cubic BeGa2O4 (311) surface [Fd-3m, #227]
functional: ML-r²SCAN
ionization potential: 6.5 eV

orthorhombic ZrWO4 (110) surface [Imm2, #44]
functional: ML-RPBE
adsorption energy of OH by RPBE: -1.2 eV

HfO2-Ta2O5-Al2O3 glass (molar ratio 83:9.4:7.6)
functional: ML-r2SCAN+rVV10
remark: a learned potential made the glass
formation energy: -3.6 eV/atom

monoclinic Na6(PO4)2·H2O [C2/c, #15]
functional: ML-r²SCAN
predicted band gap: 5.3 eV